These calculated values have been blurred a little, so none is exact

approximate DFT-HSE06 gives the Be_{Ga}–Li_{i} pair in monoclinic gallium sesquioxide a binding energy (positive if they attract) (between neutral defects) of 4.59 eV.
approximate DFT-HSE06 predicts that La on Hf's site next to N on O's site in HfO2 (Pca21) (remark: La_Hf–N_O(+4) has rearranged away from the named sites; La_Hf–N_O(+4) may not be converged; the host may rearrange around N_O(+5); N_O(+5) may not be converged) has a binding energy (positive if they attract) (La_Hf(-1) + N_O(+5) → La_Hf–N_O(+4)) of 1.49 eV.
approximate DFT-HSE06 gives a complex of vanadium at the Si position and the C vacancy in 4H-carborundum a binding energy (positive if they attract) (vanadium_Si(-1) + v_C(-1) → vanadium_Si–v_C(-2)) of 2.88 eV.
approximate DFT-HSE06 predicts that Al on Si's site next to Zn on Si's site in diamond cubic Si (Fd-3m) has a binding energy (positive if they attract) (Al_Si(-1) + Zn_Si(0) → Al_Si–Zn_Si(-1)) of 0.98 eV.